Estimates, from a fitted model

For each compound: ML-estimated bandgap [eV]; ML-estimated θ_D [K]; ML-estimated formation enthalpy [eV/atom]
TeSi2H6 is 3.99 192 0.00
LaSb0.06P0.94 is 0.43 301 -1.70
CsGaH3.76Cl0.24 is 5.38 179 -0.37
Cr4Cd3O9 is 2.43 417 -2.03
Eu2CO0.5S0.5 is 0.84 256 -1.55
HoBrO is 5.61 234 -3.29
K4Si5O12 is 6.92 451 -2.93
CuGaSe2Br is 2.02 200 -0.64